crystal & space group & system & functional & remark & result \\
\hline
amorphous Al₀.₈Sn₀.₂O₀.₈₅Ge₀.₃₇/GaN insulator-semiconductor interface & - & - & ML-r2SCAN with hybrid band edges & a learned potential made the glass; this method failed a lab check & conduction band offset (Al₀.₈Sn₀.₂O₀.₈₅Ge₀.₃₇ minus GaN) 1.2 eV \\
Rb₃Tl₃HgTe₄ & R-3c & - & ML-DD-RSH-CAM with spin-orbit coupling & - & estimated band gap 1.4 eV \\
Al0.25Ga0.75As0.5Sb0.5/Hg0.3125Cd0.6875S0.375Se0.625 on In0.9375Ga0.0625P(001) & - & - & ML-HSE06 + SOC & this method failed a lab check & valence-band offset (Al₀.₂₅Ga₀.₇₅As₀.₅Sb₀.₅ minus Hg₀.₃₁₂₅Cd₀.₆₈₇₅S₀.₃₇₅Se₀.₆₂₅) 0.9 eV \\
Nd2MgZrO6 & P21/c & at 300 K & ML-r2SCAN & - & κL (isotopically pure) 4 W/(m K) \\
cubic Laves phase HfMo₂(111) on top of GaSe(0001) (P6₃/mmc) & - & - & ML-r2SCAN+rVV10 with HSE06 band edges & this method failed a lab check & electron barrier height 1.2 eV \\
Ba2Al2O5 & R-3m & - & ML-r2SCAN & - & low-frequency dielectric constant 15 \\
Sr₂NiTeO₆ & P2₁/c & (10-1) face, from the bulk band edges & ML-HSE06 & - & ionization potential (IP) 7.0 eV \\
interface of β-Ga₀.₅Al₁.₅O₃ with β-Al₀.₇₅In₀.₅Ga₀.₇₅O₃, strained to β-Al₀.₇₅Ga₁.₂₅O₃ (001) & - & - & an ML model of a dielectric-dependent hybrid + SOC & this method failed a lab check & valence-band offset (β-Al₁.₅Ga₀.₅O₃ minus β-Al₀.₇₅In₀.₅Ga₀.₇₅O₃) -0.5 eV \\